Predictions of a model fitted to DFT for real and hypothetical materials:

ML-r2SCAN+U run on BaSrFe7P4O22 (No. 189) finished: electron effective mass m* = 14 mₑ
ML-r2SCAN+rVV10 run on KLi2CdBr5 (No. 71) finished: electron effective mass m* = 0.5 mₑ
ML-r2SCAN+rVV10 run on KNaCdS2 (No. 119) finished: electron effective mass m* = 0.27 mₑ
ML-r2SCAN+rVV10 run on C8H7SrNO5 (P-1) finished: electron effective mass m* = 7 mₑ
ML-r2SCAN+U run on CrNbO4 (chromium niobate) (No. 13) finished: electron effective mass m* = 1.7 mₑ
ML-DFT-r2SCAN run on K2Th3Cd3Ag4S12 (No. 1) finished: electron effective mass m* = 0.7 mₑ
ML-r2SCAN+rVV10 run on CaGe5I12 (No. 5) finished: electron effective mass m* = 0.5 mₑ
ML-DFT-r2SCAN run on Ba7MgTi8O24 (P1) finished: electron effective mass m* = 1.4 mₑ
ML-HSE06 + spin-orbit coupling run on Ag2ZnGeSe4 (I-42m) finished: electron effective mass m* = 0.10 mₑ
ML-DFT-r2SCAN run on K3Y2ScO6 (No. 12) finished: electron effective mass m* = 0.9 mₑ
ML-DFT-r2SCAN run on CaCN2 (Pnnm) finished: electron effective mass m* = 0.8 mₑ
ML-DFT-r2SCAN run on CoP2AuS8 (P-1) finished: electron effective mass m* = 2.3 mₑ
ML-r2SCAN+U run on SrFe3O5 (No. 63) finished: electron effective mass m* = 13 mₑ
ML-DFT-r2SCAN run on Li14Pa7Mn14CoPS43 (No. 2) finished: electron effective mass m* = 9 mₑ
ML-DFT-r2SCAN run on BMoN3 (C2/c) finished: electron effective mass m* = 1.1 mₑ
ML-DFT-r2SCAN run on Hf2TiO6 (Pnnm) finished: electron effective mass m* = 4 mₑ
ML-DFT-r2SCAN run on Mg3Cr3Hg3BiS12 (No. 11) finished: electron effective mass m* = 1.1 mₑ
ML-DFT-r2SCAN run on Sc2In2Pb3O12 (No. 2) finished: electron effective mass m* = 0.3 mₑ
ML-DFT-r2SCAN run on Ti16Sn3TeO40 (No. 1) finished: electron effective mass m* = 4 mₑ
ML-r2SCAN+rVV10 run on NaSnP (No. 160) finished: electron effective mass m* = 0.3 mₑ
ML-r2SCAN+rVV10 run on C14H10N2O4S (No. 2) finished: electron effective mass m* = 8 mₑ
ML-r2SCAN+rVV10 run on C9H13NO3 (No. 2) finished: electron effective mass m* = 7 mₑ
ML-r2SCAN+rVV10 run on Rb3TlCl6 (No. 14) finished: electron effective mass m* = 1.4 mₑ
ML-r2SCAN+U run on Rb2U3TaO12 (No. 12) finished: electron effective mass m* = 25 mₑ
ML-r2SCAN+rVV10, without spin-orbit coupling, over all directions run on Hg2MoO4 (C2/c) finished: electron effective mass m* = 0.8 mₑ
ML-r2SCAN+rVV10 run on SnTe2P4PtS4 (No. 15) finished: electron effective mass m* = 0.5 mₑ
ML-r2SCAN+U+rVV10 run on MgMn5CoO12 (No. 1) finished: electron effective mass m* = 2.4 mₑ
ML-r2SCAN+rVV10 run on C17H15BrO2 (No. 4) finished: electron effective mass m* = 7 mₑ
ML-DFT-r2SCAN run on CsPb(HF2)3 (No. 148) finished: electron effective mass m* = 1.8 mₑ
ML-r2SCAN+rVV10 run on Na6CdBr2Cl6 (No. 225) finished: electron effective mass m* = 0.5 mₑ
ML-DFT-r2SCAN run on PtReO4 (No. 84) finished: electron effective mass m* = 2.0 mₑ
ML-DFT-r2SCAN run on CsBrF4 (Immm) finished: electron effective mass m* = 3 mₑ